Surrogate-model predictions

compound, system, theory, binding energy at E_F = mid-gap [eV]
baddeleyite-type HfO2, nearest-neighbor pair of a F atom occupying an O site and an As atom occupying a Hf site, surrogate HSE06, 0.02